Wherever a method is named below, the value is a machine-learned estimate of what it would give, not a calculation or measurement. Some random noise has been added.

In this work, the binding energy for the nearest-neighbour pair of In at a site normally held by Mg and Se on the O sublattice in rock-salt MgO (remark: all defects neutral) at the surrogate HSE06 level is about -0.17 eV.
Entry for a pair of adjacent defects in hexagonal La2O3 comprising the La vacancy and Cu at an interstitial site (remark: all defects neutral): surrogate HSE06 defect-pair binding energy = about 5.77 eV.
The short answer is that the surrogate HSE06 binding energy (drop in energy from two distant neutral defects to one neutral pair) for Cu at an interstitial site directly beside P on the O sublattice in In2O3 is about 1.66 eV.
The value we adopt for the surrogate HSE06 binding energy (neutral pair relative to its separate neutral parts, positive if bound) of interstitial S in the first coordination shell of Si on the N sublattice in bulk hexagonal BN is 3.78 eV.
Our surrogate HSE06 estimate of the pair binding strength (energy by which the neutral pair lies below its separate neutral constituents) for β-Si3N4 containing a single Zn interstitial and a vacancy left by a missing N atom as nearest neighbours is 3.3 eV.
